Learned estimates of DFT results for real and hypothetical materials

formula	space group	functional	result
TiLaGa2(1 1 1)	P4/mmm	ML-RPBE	DFT-RPBE adsorption energy E_ads of C 2.00 eV
MoSe3SBr(0 1 0)	P-1	ML-RPBE	DFT-RPBE adsorption energy E_ads of H 0.90 eV